Values estimated by a neural network for known or invented materials (not calculations).

[ML-r2SCAN] TiMnSi2 in Pbam, no. 55, neutral Ti vacancy, Ti-rich: formation energy E_f = 3.27 eV
[ML-r²SCAN+rVV10] RhAsSe in P213, no. 198, neutral Se vacancy, Se-rich: formation energy E_f = 3.82 eV
[ML-r2SCAN] Zr3C2P in P63/mmc, no. 194, neutral Zr vacancy, Zr-rich: formation energy E_f = 5.91 eV
[ML-r2SCAN] CaZn2N2 in P-3m1, no. 164, neutral N vacancy, N-rich: formation energy E_f = 2.28 eV
[ML-r2SCAN] VCr2Ir3 in Cmmm, neutral Ir vacancy, Ir-rich: formation energy E_f = 2.89 eV
[ML-r2SCAN] Hg3Cd3In in I4mm, no. 107, neutral In vacancy, In-rich: formation energy E_f = 0.28 eV
[ML-r2SCAN] MnCo3Ga8 in P4/mmm, no. 123, neutral Mn vacancy, Mn-rich: formation energy E_f = 0.54 eV
[ML-r2SCAN] GdRuZn4 in Pbam, no. 55, neutral Ru vacancy, Ru-rich: formation energy E_f = 1.41 eV